Estimates, from a fitted model

Columns: ML-estimated band-gap energy [eV]; ML-estimated thermal conductivity k [W m⁻¹ K⁻¹]; ML-estimated heat of formation [eV per atom]; ML-estimated modulus of compression [GPa]; ML-estimated shear modulus G [gigapascals]
Ca$_2$PtN$_2$ (space group I4/mmm): 0.82 6.0 -0.82 90 46.3
Ca2NbIrO6: 1.96 3.12 -2.65 179 79
GdCdCuTe$_2$Se$_3$: 0.79 1.55 -0.81 47.1 17.7
YS$_2$: 2.16 2.88 -2.00 84 42.2
MoSe1.98S0.02: 1.46 27.6 -0.80 45.6 33.4
Au$_7$SiSe$_5$I: 1.32 0.52 -0.11 36.4 10.9
CsFeTe$_2$: 0.64 1.60 -0.63 17.3 8.9
RbTmMnO3Cl2 (space group P21/c): 2.14 2.05 -2.55 32.7 17.2
ZrK$_2$Se$_3$: 1.86 1.18 -1.55 22.3 12.6
Li2HfTeSe6: 1.45 0.92 -0.90 32.9 18.4
K$_2$TeBr$_{2.4}$I$_{3.6}$: 1.56 0.475 -0.93 15.0 6.5
Sr0.01Ba0.99SnO3: 3.16 8.9 -2.58 172 103
Ga$_{0.63}$Sb$_{1.37}$Se$_{0.06}$: 0.59 2.69 -0.18 47.3 27.2
NaPSe$_2$: 2.07 1.50 -0.60 21.4 11.2
Zr0.7Ti0.3O2: 3.78 3.46 -3.60 164 87
Fe$_2$GaO$_{10}$TaZr$_2$: 2.23 2.17 -2.78 165 66
Na$_{2.94}$Cu$_{0.06}$BiO$_4$: 2.29 2.60 -1.54 65 33.7
KTmBe2O3F2: 7.33 2.47 -3.42 74 47.1
Ca$_5$As$_3$: 1.15 2.14 -1.24 47.9 30.2
Ce$_5$As$_2$S$_9$Cl$_3$: 2.27 0.99 -1.88 50.1 24.1
Eu$_3$Ta$_2$S$_9$: 1.29 1.46 -1.69 59 28.2
SnS$_{0.07}$Se$_{0.93}$: 0.87 1.22 -0.45 33.5 19.1
Ca$_8$Ge$_3$Pb$_2$O$_{18}$: 3.35 1.82 -2.57 105 44.0
TmHO$_2$: 5.66 3.50 -2.92 109 54
V4CrO8: 0.71 4.19 -2.55 192 80
Li$_2$Cd$_3$Te$_{2.4}$Se$_{1.6}$O$_{12}$: 4.18 1.01 -1.38 43.4 19.6
La$_3$LuGe$_3$Sb$_6$Te$_{18}$: 0.53 0.56 -0.64 36.6 19.5
CuAlSe$_{0.4}$S$_{1.6}$: 3.23 2.28 -0.96 92 34.2
La$_4$Ge$_3$Se$_6$O$_6$: 2.46 1.53 -2.26 63 28.9
Cu$_2$ZnSn$_{0.34}$Si$_{0.66}$S$_4$ (space group I$\bar{4}$): 2.28 2.20 -0.67 85 33.5
Bi$_2$Sc$_4$S$_9$: 1.34 1.44 -1.52 59 32.2
BaBiCuS3: 1.28 0.53 -1.07 43.0 23.7